Output of a DFT surrogate (not simulated directly).

| compound | space group | functional | result |
|---|---|---|---|
| Ti3CoAl3Ge2 | P63mc | ML-r2SCAN meta-GGA | interband contribution to ε2 at 3 eV 16.9 |
| Mn₂TiSe₄ | Pc | ML-r²SCAN+rVV10 | largest site-resolved magnetic moment 4.3 μ_B |
| KScS2 | R-3m | ML-r2SCAN meta-GGA | highest phonon frequency ω_max 361 1/cm |
| KCr(SeO₄)₂ | P1̄ | ML-r²SCAN shifted to the HSE06 gap | double refraction for 589 nm light 0.037 |
| Ce₃Ag₃W₇O₂₇ | P1̄ | ML-r2SCAN meta-GGA | me* (DOS) 3.7 m0 |
| AgCd₂GaTe₂S₂ | Cm | ML-r²SCAN+rVV10 | elastic tensor component C66 7.5 GPa |
| Sr₃Hf₂Nb₂Sn₃Ge₂Au | I4̄m2 | ML-r2SCAN meta-GGA | DOS at EF with SOC 0.527 per eV per atom |
| Ca₅Hf₂ | Ibam | ML-r2SCAN meta-GGA | SOC-corrected formation energy 0.16 eV/atom |